Rough figures, taken from calculations and perturbed at random

Compound; Space group; System; Theory; Remark; Result
zinc selenide (ZnSe); -; V_Zn-mediated In_Zn diffusion, 1- charge state; approximate r²SCAN; -; migration barrier (in all three dimensions) 0.97 eV
InGaZnO4; P2/m; interstitial F next to interstitial H, an ordered alloy; approximate HSE06; -; transition level above valence band (+1/0) 0.67 eV
monoclinic ZrO2; P21/c; N on O's site next to Ti on Zr's site; approximate HSE06; -; transition level above valence band (+4/+3) 1.02 eV
beta-Ga2O3; C2/m; Cl on O's site next to Zn on Ga's site; approximate HSE06; -; transition level above valence band (+2/+1) 0.37 eV
tetragonal SrTiO3; I4/mcm; pair made of F on the O site and F on the O site; approximate HSE06; "sensitive to the host's soft mode; the perfect host can distort, which the reference lacks"; binding energy (positive if they attract) (between neutral defects) -0.73 eV
α-Al2O3; R-3c; pair made of Ga on the Al site and Ga on the Al site; approximate HSE06; -; binding energy (positive if they attract) (Fermi level at mid-gap) 0.49 eV
zinc-blende CdTe; F-43m; Cl on Te's site next to a vacancy of Te; approximate HSE06; the host may rearrange around Cl_Te–v_Te(+1); transition level above valence band (+3/+1) 0.83 eV
wurtzite BeO; -; migration of the Mg interstitial, 2+ charge state; approximate r²SCAN; In r2SCAN a form with the displaced host atom further from the guest, or the host further rearranged, lies up to 0.2 eV below the lowest compact form; migration barrier (within the (0 0 1) plane) 1.11 eV